Estimates, from a fitted model

For each compound: ML-estimated elastic stiffness c_44 [GPa]; ML-estimated Debye temperature Θ_D [K]; ML-estimated atomic volume [Å³]; ML-estimated T_m [K]
B3Mo5: 182, 586, 11.6, 2700
MgPt: 73, 297, 15.4, 2000
TaCu (Pm-3m): 94, 284, 15.0, 1700
Ca3Si3B2O12: 74, 744, 10.7, 1800
LiBrO3: 18.0, 322, 13.3, 570
AlIr3: 161, 316, 13.9, 2100
YbPt5: 82, 258, 17.6, 2200
Ba3Si2O7: 27.2, 348, 16.2, 1900
MoNbMn (Im-3m): 79, 397, 15.1, 2100
C0.99B0.01: 494, 2090, 5.8, 2300
BaCl1.8F0.2: 13.6, 218, 29, 1200
Fe0.61La0.39: 18.8, 198, 21, 1200
Ta10Co9Sn3Mo8: 92, 315, 15.2, 1800
Rb13Cd3Cl19: 5.9, 165, 32, 870
Mo0.99Ti0.01NbV: 45.9, 355, 15.8, 2200
Ti1.08Al0.92: 96, 519, 16.5, 1800
SnIF: 7.1, 131, 27, 580
Mn5GeSi2: 73, 461, 12.9, 1400
Zn0.592Cu0.148Fe0.18Mg0.08Al2O4: 131, 739, 9.6, 1900
TbMn (Pm-3m): 30.7, 229, 22, 1400
Mo3Sb4.28Te2.72: 69, 270, 23, 1500
Rb7Pb2Cl15: 6.0, 140, 33, 710
Nb0.3Mo0.7: 79, 399, 16.3, 2500
CoAg: 63, 279, 14.3, 1300